Rough figures, taken from calculations and perturbed at random

compound	space group	system	functional	transition level ε(-/0) measured from the VBM [eV]
2H-MoS2	P63/mmc	C on S's site next to Ti on Mo's site	approximate HSE06	0.14